Estimates for ideal, clean interfaces

compound & method & remark & work of separation (WoS) [J m⁻²] \\
\hline
P4/mmm TiAl(101) on I4/mcm CuAl2(110) & ML-predicted r²SCAN+rVV10 & - & 3.14 \\
Ni$_2$Ge (001)/TlInS$_2$ (0001) stack & ML-predicted r²SCAN+rVV10 & this method failed a lab check: work of separation & 1.2 \\